Within ML-r²SCAN+rVV10, H2SeCl6 (C2/c, No. 15) is found to have a hole mass of 3.9 m_e.
Zn2Sc2O5 (Pna2_1, No. 33) was studied in ML-r²SCAN and HSE06, where its static dielectric constant equals 14.8.
Within ML-r²SCAN+rVV10, a La2Mg2Te5(2-1-12) slab (P31m, No. 157) is found to have an ionization potential of 5.22 eV.
Within ML-r²SCAN, Dy6WO12 (R-3, No. 148) (remark: without LO-TO splitting) is found to have a highest zone-center phonon frequency of 804 cm⁻¹.